Machine-learning estimates for real and hypothetical materials (not calculations):

According to an ML model of a dielectric-dependent hybrid + spin-orbit coupling, the β-AlGaO3/β-Ga2O3 heterojunction on β-Al0.75In0.25GaO3(001) (remark: this method failed a lab check) has a hole barrier from the first layer into the second of -0.10 eV. According to ML-r2SCAN, Sr6BeSi6O18 (No. 1) has an electron effective mass of 0.81 m_e. At the ML-HSE06 level, the point defect S(N) in cubic aluminum nitride (No. 216) (remark: further charges may be stable) shows a transition level above valence band (+1/0) of 4.50 eV. According to ML-r2SCAN with hybrid band edges, the a-Al0.8B0.2O1.5/4H-SiC interface (remark: a learned potential made the glass; this method failed a lab check) has an electron barrier of 1.31 eV. At the ML-r2SCAN+rVV10 level, 2L-ZrSI (remark: this method failed a lab check) shows a work of separation of 0.266 J/m². According to ML-r2SCAN with hybrid band edges, the a-Sc0.6Y0.4O1.5/1L-WSe2 interface (remark: a learned potential made the glass; this method failed a lab check) has an electron barrier of 2.50 eV. At the ML-r2SCAN with HSE06 band edges level, the PtSn4/GaN(0001) interface (remark: this method failed a lab check) shows an electron barrier of 1.03 eV. According to ML-r2SCAN+rVV10, a (210)-oriented surface of Cs8PdI6 (No. 225) has a surface energy of 0.20 J/m2.